Crystal & Theory & Remark & Density [g/cm³] \\
\hline
amorphous Ga–Ge–Se (24 at.% Ga, 16 at.% Ge and 60 at.% Se) & ML-r²SCAN+rVV10 & a learned potential made the glass & 4.62 \\